Estimates, from a fitted model

Columns: ML-estimated static dielectric constant; ML-estimated room-temperature thermal conductivity [W m⁻¹ K⁻¹]; ML-estimated energy gap [eV]; ML-estimated Young's modulus [GPa]
Ir₀.₄₂Cu₀.₅₈O₂ (P4₂/mnm): 21, 8.3, 0.28, 160
strontium bromide iodide (P4/nmm): 9, 0.76, 5.52, 29
Gd₃BiS₆: 30, 0.81, 1.54, 80
Li₂CdTiO₄: 15, 2.64, 3.86, 130
MgSr₂C₂O₇ (P-42₁m): 8, 1.64, 6.61, 90
ZnV₂S₆: 20, 3.20, 0.73, 61
LiTiZnHO₄: 12, 2.00, 3.86, 100
SrZr₀.₉₉₈V₀.₀₀₂O₃: 35, 5.3, 5.44, 220
Ca₂GeS₄: 9, 2.40, 2.96, 53
La₁.₉₉Nd₀.₀₁WO₆: 19, 2.89, 3.81, 130
Ca₃Eu₂MnO₉Pd: 18, 2.18, 1.68, 160
Ce₂Gd₄Mo₃Se₂O₁₆: 16, 2.18, 1.83, 110
Sr₂BiPO₆ (Cmc2₁): 14, 1.24, 3.66, 90
ZnH (F-43m): 19, 7.3, 2.76, 67
SrP₂Fe₂O₉: 11, 3.31, 2.44, 120
Si4PbSeO12: 8, 2.01, 4.72, 80
Sc₂Se₄S₁₁: 9, 2.10, 1.83, 23
NiCl: 6.6, 13.1, 1.74, 43
Pr₂Zr₂O₆.₉₄S₀.₀₆: 29, 1.83, 4.59, 220
Na₂Ho₂B₂TeSe₁₀: 13, 0.76, 1.82, 35
Fe₀.₉₇Ga₀.₀₃O: 21, 5.6, 1.59, 140
B₃LaO₁₀Sr₄: 11, 1.48, 5.86, 90
Cd₂Si (Fm-3m): 22, 10.5, 0.53, 80
Ba₀.₃₈₇Eu₀.₅₁₃₄Sr₀.₀₉₀₆TiO₂.₉₅: 190, 2.44, 2.20, 240